Predictions of a model fitted to DFT for known or invented materials (not simulated directly):

[ML-r2SCAN with HSE06 band edges] Mg4SnW2O12 (R-3), interstitial Sn, in the growth that favours it most (remark: further charges may be stable): energy of defect formation with the Fermi level at the gap centre = 0.93 eV